Machine-learning estimates, not calculations

formula & space group & system & theory & result \\
\hline
4H-SiC & - & C vacancy neighboring a substitutional P impurity at the C site & ML-estimated HSE & pairing energy (energy cost of separating the pair) for $\mathrm{P_{C}}^{•}$ + $\mathrm{V_{C}}^{×}$ -> ($\mathrm{P_{C}}$-$\mathrm{V_{C}}$)$^{•}$ 0.73 eV \\
monoclinic HfO$_{2}$ & P2$_{1}$/c & N in an interstitial position neighboring an O vacancy & ML-HSE & pairing energy (energy cost of separating the pair) for Fermi level at the host's own trapped hole's level -0.52 eV \\